ML estimates for real and hypothetical materials (not calculations):

MgZrS3 [R-3], Zr migration by the vacancy mechanism, charge: 2, path: the easiest by ML-r2SCAN+rVV10 on a learned potential's paths -> migration barrier 1.51 eV
calcium magnesium iron oxide (CaMg3Fe8O16) [C2, monoclinic] by ML-HSE06 -> predicted band gap 2.91 eV
vanadium telluride (V2Te3) [Amm2, orthorhombic] by ML-r2SCAN+rVV10 -> predicted band gap 0.00 eV
CaYMg3AlGeO9 [P2_1/c, monoclinic] by ML-r2SCAN -> hole mass 4.3 m_e
Lu16O16TeSe7 [C2/m, monoclinic] by ML-r2SCANh -> formation energy -3.39 eV/atom
Sr-Ir-Al compound SrIrAl6 [P4/mmm, tetragonal] by ML-r2SCAN -> predicted band gap 0.00 eV
LuB2/Si(001) Schottky junction by ML-r2SCAN -> interface energy 1.41 J/m²
amorphous Si91Al6B3 oxide by ML-r2SCAN with HSE06's shift (remark: a learned potential made the glass; this method failed a lab check) -> predicted Tauc gap 7.75 eV
yttrium chromium sulfide (Y3CrS6) [Pnnm, orthorhombic], (110) surface plane by ML-r2SCAN+rVV10 -> surface energy 1.04 J/m2
amorphous Ge23Te34Se43 by ML-r2SCAN+rVV10 (remark: a learned potential made the glass) -> density 4.74 g/cm³
amorphous As30Zr19Ag12Se39 by ML-r2SCAN (remark: a learned potential made the glass) -> static dielectric constant 21.3
Rb2LaYIn8I16 [Pmma, orthorhombic] by ML-HSE06 -> electronic permittivity 5.35